Task: estimate the ML-hybrid DFT (HSE06) result for CaCo₃O(PO₄)₃ (space group P2₁/m, no. 11).
Answer: estimated band gap 2.33 eV

Q: What does ML-DFT (r2SCAN) give for Sr₃CoSn (space group P6₃/mmc, no. 194)?
A: The plasma frequency is 1.77 eV.

Task: estimate the ML-DFT (r2SCAN) result for a (11-22) slab of Rh₃Sn₂Bi (space group P6/mmm, no. 191).
Answer: work function 4.48 eV

Q: What does ML-HSE06 + spin-orbit coupling give for Al₀.₃₁₂₅In₀.₆₈₇₅As/In₀.₂₅Al₀.₇₅As₀.₅₆₂₅Sb₀.₄₃₇₅ grown on InP(001) (remark: this method failed a lab check)?
A: The electron barrier from the first layer into the second is 0.74 eV.

Task: estimate the ML-DFT (r2SCAN) result for amorphous SiO2/HfO2 with an oxide layer of 50% Gd and 50% Ho (remark: a learned potential made the glass; this method failed a lab check; the HfO2 is largely crystalline).
Answer: threshold shift -0.389 V

Q: What does ML-DFT (r2SCAN) give for Ba₇Co₂V₃Nb₂O₂₁ (space group R-3m, no. 166)?
A: The bulk modulus is 127 GPa.

Task: estimate the ML-hybrid DFT (HSE06) result for C₁₃Li₉N₅O₅Zn (space group C2/c, no. 15).
Answer: estimated band gap 4.29 eV

Task: estimate the ML-r2SCAN+rVV10 result for K4ZnAs2 (space group R-3m).
Answer: hole mass 3.9 m_e

Task: estimate the ML-r2SCAN+rVV10 with HSE06 band edges result for HoHg (100)/Bi₂TeO₆ (010) (remark: this method failed a lab check; 4f levels left out).
Answer: electron barrier 0.20 eV

Q: What does ML-DFT (r2SCAN) give for BaCoNiSi₂ (space group I-4m2, no. 119)?
A: The plasma frequency is 3.54 eV.

Q: What does an ML model of the study of a defect (r2SCAN, against HSE06's band edges) give for the copper interstitial (Cuᵢ) in HfO₂ (space group P2₁/c, no. 14) (remark: further charges may be stable)?
A: The defect's formation energy in mid-gap, under the growth that favours it is 2.87 eV.

Q: What does ML-r2SCAN+rVV10 give for LuBiS₄ (space group P4/nbm, no. 125)?
A: The estimated band gap is 0.54 eV.